Task: estimate the ML-r2SCAN result for orthorhombic La2Pd2Al (space group Immm).
Answer: shear elastic modulus 22.8 GPa

Task: estimate the ML-r2SCAN+rVV10 with HSE06 band edges result for a MnPt (110)/CsCuO (110) Schottky contact (remark: this method failed a lab check).
Answer: n-SBH 1.40 eV

Q: What does ML-r2SCAN give for a-Mg21.7In17.3Al5.3O55.7 (remark: a learned potential made the glass)?
A: The zero-frequency dielectric constant is 12.4.

Q: What does ML-HSE06 give for PrZnAsO (space group R-3m)?
A: The high-frequency relative permittivity is 8.2.

Q: What does ML-r2SCAN+rVV10 give for barium-zirconium-silicon metallic glass (46 at.% Ba, 34 at.% Zr and 20 at.% Si) (remark: a learned potential made the glass)?
A: The mass density is 4.55 g/cc.

Q: What does ML-r2SCAN+rVV10 with HSE06 band edges give for the KMgF3 (100)/cubic GaN (100) interface, lattice match 2?
A: The band offset VBM(KMgF3) − VBM(GaN) is -4.33 eV.

Task: estimate the ML-r2SCAN result for orthorhombic La2Si2Al (space group Cmce).
Answer: shear elastic modulus 44.8 GPa

Task: estimate the ML-r2SCAN+rVV10 result for NaBaAgGeS4 (space group I-4) (at 300 K).
Answer: isotopically pure lattice thermal conductivity 0.92 W/m·K

Task: estimate the ML-r2SCAN+rVV10 result for 2L-ScO(OH)2 (remark: this method failed a lab check).
Answer: interfacial work of separation 0.750 J/m²

Task: estimate the ML-HSE06 result for monoclinic Tl3YPu2Te6 (space group C2/m).
Answer: high-frequency relative permittivity 9.0

Q: What does ML-r2SCAN+rVV10 with HSE06 band edges give for the CoAl (110)/Ti-terminated CaTiO3 (010) interface?
A: The n-SBH is 0.40 eV.

Q: What does ML-r2SCAN+rVV10 give for MgCdHg2Ge2Se8 (space group P-1) (remark: without LO-TO splitting)?
A: The highest Γ-point phonon frequency is 311 cm^-1.